Surrogate-model predictions for known or invented materials.

Cr2Rh6P in Fm-3m by ML-r2SCAN -> interband contribution to ε2 at 3 eV 18.1